Estimates for ideal, clean interfaces

surrogate r2SCAN+rVV10 predicts that P6/mmm NdGa2(10-11) on Pm-3m MgAu(111) has a work of separation of 2.06 J/m².
surrogate r2SCAN+rVV10 gives the R3̄m Bi₄Se₃ (0001)/R3̄m potassium lanthanum sulfide (101̄1) interface (remark: this method failed a lab check: work of separation) a work of separation of 0.29 J/m².
surrogate r2SCAN+rVV10 predicts that R-3m RbNdS2(10-14) on Fm-3m Li2O(111) has a work of separation of 0.4 J/m².
surrogate r2SCAN+rVV10 predicts that the Cmcm zirconium pentatelluride (010)/I4/mcm silver tetrafluoroaurate (112) interface (remark: this method failed a lab check: work of separation) has a work of separation of 0.54 J/m².
surrogate r2SCAN+rVV10 gives Pm-3m HfRu(111) on Fm-3m CoSi2(111) a work of separation of 4.23 J/m².
surrogate r2SCAN+rVV10 gives the P2₁/c molybdenum dioxide (101̄)/P3̄m1 discandium carbide (101̄0) interface a work of separation of 2.51 J/m².
surrogate r2SCAN+rVV10 gives I-42d CdGeAs2(101) on Fm-3m PbF2(110) a work of separation of 0.43 J/m².
surrogate r2SCAN+rVV10 predicts that P63/mcm Hf5Ge3(0001) on P-3m1 SrMg2As2(0001) (remark: this method failed a lab check: work of separation) has a work of separation of 2.19 J/m².